Machine-learning estimates, not calculations

When the Ba$_{\mathrm{Al}}$–Ca$_{\mathrm{Al}}$ center in aluminium nitride (AlN) is calculated with ML-estimated HSE06, the pairing energy for Ba$_{\mathrm{Al}}^{•}$ + Ca$_{\mathrm{Al}}^{•}$ → (Ba$_{\mathrm{Al}}$–Ca$_{\mathrm{Al}}$)$^{••}$ (positive = bound) is 0.55 eV. We ran ML-HSE06 on the Te$_{\mathrm{Si}}$–Co$_{\mathrm{i}}$ center in elemental silicon (Si) and found that its pairing energy for Te$_{\mathrm{Si}}^{×}$ + Co$_{\mathrm{i}}^{•}$ → (Te$_{\mathrm{Si}}$–Co$_{\mathrm{i}}$)$^{•}$ (positive = bound) is 0.45 eV. When the S$_{\mathrm{O}}$–Be$_{\mathrm{i}}$ center in baddeleyite-type hafnium(IV) oxide is calculated with ML-HSE06, the pairing energy for S$_{\mathrm{O}}^{×}$ + Be$_{\mathrm{i}}^{••}$ → (S$_{\mathrm{O}}$–Be$_{\mathrm{i}}$)$^{••}$ (positive = bound) is 0.31 eV. We ran estimated HSE06 on the Ga$_{\mathrm{In}}$–Ga$_{\mathrm{P}}$ center in indium monophosphide (InP) and found that its pairing energy for Ga$_{\mathrm{In}}^{×}$ + Ga$_{\mathrm{P}}^{••}$ → (Ga$_{\mathrm{In}}$–Ga$_{\mathrm{P}}$)$^{••}$ (positive = bound) is 0.55 eV. We ran surrogate HSE06 on the P$_{\mathrm{N}}$–P$_{\mathrm{Si}}$ center in β-trisilicon tetranitride [P6$_{3}$/m] and found that its pairing energy for P$_{\mathrm{N}}^{••}$ + P$_{\mathrm{Si}}^{•}$ → (P$_{\mathrm{N}}$–P$_{\mathrm{Si}}$)$^{•••}$ (positive = bound) is -0.42 eV. When the Ga$_{\mathrm{As}}$–Mn$_{\mathrm{Al}}$ center in aluminium arsenide (AlAs) is calculated with ML-predicted HSE06, the pairing energy for neutral defects (positive = bound) is 0.8 eV. When the Mn$_{\mathrm{Ga}}$–Sn$_{\mathrm{Ga}}$ center in gallium monoarsenide (GaAs) is calculated with surrogate HSE06, the pairing energy for Mn$_{\mathrm{Ga}}$′ + Sn$_{\mathrm{Ga}}^{•}$ → (Mn$_{\mathrm{Ga}}$–Sn$_{\mathrm{Ga}}$)$^{×}$ (positive = bound) is 0.32 eV. We ran ML-predicted HSE06 on the Ge$_{\mathrm{Y}}$–In$_{\mathrm{Y}}$ center in cubic yttrium sesquioxide and found that its pairing energy for Ge$_{\mathrm{Y}}$′′ + In$_{\mathrm{Y}}$′ → (Ge$_{\mathrm{Y}}$–In$_{\mathrm{Y}}$)′′′ (positive = bound) is 0.28 eV.